Crystal; Space group; Method; Conduction spin splitting [meV]
ZnSnSeO6; P-31c; ML-r2SCAN+SOC; 0.0